Estimates, from a fitted model

Columns: ML-estimated fundamental band gap [eV]; ML-estimated thermal conductivity [W/(m K)]; ML-estimated bulk modulus [GPa]
SnClI: 3.06 0.67 21.5
Mo0.54W0.46O1.44Se0.56: 1.33 15 113
Mg0.5Hg0.5Se: 1.46 1.1 48.7
Ba2NdTaO6: 4.36 2.0 139
Ge0.9Si0.1O2: 5.14 8 63
cubic NaTlS2 (Fm-3m): 2.07 1.0 28.5
CsS7Se2Ta: 1.80 0.8 15.8
CsZn0.49W1.51O6: 3.85 1.3 53
Na0.8Zr0.2InSe2: 1.89 0.73 33.2
CaTe2: 1.33 1.7 38.6
rhombohedral Na0.92Li0.08YbO2 (R-3m): 4.47 4.1 100
In2PtS4: 1.52 2.8 47.6
BeC2Cl10: 5.98 1.4 7.5
Sr5Dy8Zn4O21: 4.75 2.0 132
Ca2S6OsNi: 0.38 1.7 69
FeNO4: 2.57 4.2 40.5
LaInTeSe2: 1.36 0.73 40.9
K2TeI2Cl4: 1.89 0.53 15.4
K2TeWO6: 3.78 1.2 38.2
Fe0.5Cu0.5Sc2S4: 1.16 2.4 83
tetragonal NdPbSeO (P4/nmm): 1.28 1.8 65
Al0.7SbGa0.3: 1.33 16 57
DyBr0.1Cl0.9O: 5.62 2.7 76
FeIr0.1064S1.2236: 0.42 3.2 75
AgGa0.1In0.9Te2: 1.02 1.3 35.7
Ca3AlN3: 2.74 3.7 100
Cd3Te3Se2: 1.14 0.9 40.0
LuSbYO4Cl: 3.07 2.0 81
Ba0.92Ca0.08V2F12: 3.85 1.2 20.4
K0.9Cs0.1O1.87: 1.76 1.3 23.7
monoclinic Sr2VTeO6 (C2/m): 2.32 1.4 66
SmPO3: 5.18 2.8 106